# Surrogate-model predictions for materials that may not exist (not first-principles results)

Calculations on TiCoAu [R3] with ML-r²SCAN yield a cohesive energy of 4.57 eV/atom.